Values estimated by a neural network for materials that may not exist (not first-principles results):

We ran ML-r2SCAN on NaTlF4 in Pbcm and found that its DOS effective mass m*_DOS (holes) is 10.3 m_0. When LiSr2TcN4 in P21/m is calculated with ML-r2SCAN, the DOS effective mass m*_DOS (holes) is 4.2 m_0. We ran ML-r2SCAN on tetragonal LiTlF₄ in #88 and found that its DOS effective mass m*_DOS (holes) is 22.1 m_0. We ran ML-r2SCAN+rVV10 on monoclinic K₂NaTlS₁₀ in #8 and found that its DOS effective mass m*_DOS (holes) is 3.9 m_0. When triclinic LaAgOS in #2 is calculated with ML-r2SCAN, the DOS effective mass m*_DOS (holes) is 2.07 m_0. We ran ML-r2SCAN+U on Na2BF5 in Immm and found that its DOS effective mass m*_DOS (holes) is 15.0 m_0. We ran ML-r2SCAN on cubic MgZnSi in #216 and found that its DOS effective mass m*_DOS (holes) is 1.30 m_0. We ran ML-r2SCAN+U on tetragonal ZrCrO₃ in #127 and found that its DOS effective mass m*_DOS (holes) is 5.5 m_0. When orthorhombic C₂H₂CdBrN₃S in #60 is calculated with ML-r2SCAN+rVV10, the DOS effective mass m*_DOS (holes) is 6.4 m_0. We ran ML-r2SCAN+rVV10 on triclinic Ag₂NpCl₆ in #2 and found that its DOS effective mass m*_DOS (holes) is 5.6 m_0. When C12H11N3O7 in P-1 is calculated with ML-r2SCAN, the DOS effective mass m*_DOS (holes) is 10.2 m_0. When monoclinic Sr₆As₃P in #14 is calculated with ML-r2SCAN+rVV10, the DOS effective mass m*_DOS (holes) is 4.0 m_0. When orthorhombic Be₆B₆S₁₀O₅ in #36 is calculated with ML-r2SCAN, the DOS effective mass m*_DOS (holes) is 1.77 m_0. When Ge2TeO2 in R3m is calculated with ML-r2SCAN+rVV10, the DOS effective mass m*_DOS (holes) is 2.02 m_0. When CsRb2Au3P2 in R-3m is calculated with ML-r2SCAN+rVV10, the DOS effective mass m*_DOS (holes) is 1.78 m_0. We ran ML-r2SCAN+rVV10 on monoclinic RbLiTiSe₃ in #15 and found that its DOS effective mass m*_DOS (holes) is 1.61 m_0. When trigonal NaZnAlF₆ in #163 is calculated with ML-r2SCAN, the DOS effective mass m*_DOS (holes) is 31.8 m_0. When triclinic CsYMn₂Cl₈ in #2 is calculated with ML-r2SCAN+rVV10, the DOS effective mass m*_DOS (holes) is 8.5 m_0. When SnMoO4 in P4mm is calculated with ML-r2SCAN, the DOS effective mass m*_DOS (holes) is 4.5 m_0. We ran ML-r2SCAN on orthorhombic BaSrYSbS₆ in #16 and found that its DOS effective mass m*_DOS (holes) is 2.16 m_0. We ran ML-r2SCAN+U on trigonal Ca₃GaNi₃Te₃AsO₂₂ in #156 and found that its DOS effective mass m*_DOS (holes) is 7.7 m_0. When tetragonal Ba₄Ga₃B₁₂H₂₇ in #122 is calculated with ML-r2SCAN, the DOS effective mass m*_DOS (holes) is 7.8 m_0. When triclinic Cs₁₂Ca₆Bi₃Sb₂As₃ in #1 is calculated with ML-r2SCAN+rVV10, the DOS effective mass m*_DOS (holes) is 4.6 m_0. We ran ML-r2SCAN+rVV10 on tetragonal CsLiMgTe₂ in #119 and found that its DOS effective mass m*_DOS (holes) is 2.30 m_0. We ran ML-r2SCAN+rVV10 on C8H8ClCuP2 in P-1 and found that its DOS effective mass m*_DOS (holes) is 9.4 m_0. When tetragonal Na₂Li(NH₂)₃ in #84 is calculated with ML-r2SCAN, the DOS effective mass m*_DOS (holes) is 12.6 m_0. When monoclinic Ba₃Se₂Br₂ in #12 is calculated with ML-r2SCAN+rVV10, the DOS effective mass m*_DOS (holes) is 4.3 m_0. We ran ML-r2SCAN on monoclinic Rb₂LaInO₄ in #10 and found that its DOS effective mass m*_DOS (holes) is 4.9 m_0. When monoclinic Cs₃Cu₅O₄ in #14 is calculated with ML-r2SCAN, the DOS effective mass m*_DOS (holes) is 8.3 m_0. When orthorhombic K₃B₅O₈(OH)₂ in #43 is calculated with ML-r2SCAN, the DOS effective mass m*_DOS (holes) is 17.2 m_0. When monoclinic SrSc₂F₈ in #12 is calculated with ML-r2SCAN, the DOS effective mass m*_DOS (holes) is 7.2 m_0. We ran ML-r2SCAN+rVV10 on triclinic C₁₀H₁₀N₄O in #2 and found that its DOS effective mass m*_DOS (holes) is 8.4 m_0.